the monoclinic tungsten trioxide-structured WO3 (010)–Pd (001) interface was studied in ML-r2SCAN+rVV10, where its interfacial separation equals 1.6 angstrom.

Within ML-r2SCAN+rVV10, the K2NiF4-structured Sr2TiO4 (001)–Al (111) interface is found to have an interfacial separation of 2.5 angstrom.

Within ML-r2SCAN+rVV10, the ζ-Fe2N-structured Mo2C (111)–Rh (001) interface is found to have an interfacial separation of 1.4 angstrom.

the Sc-ended aluminium diboride-structured ScB2 (0001)–Co (0001) interface was studied in ML-r2SCAN+rVV10, where its interfacial separation equals 2.4 angstrom.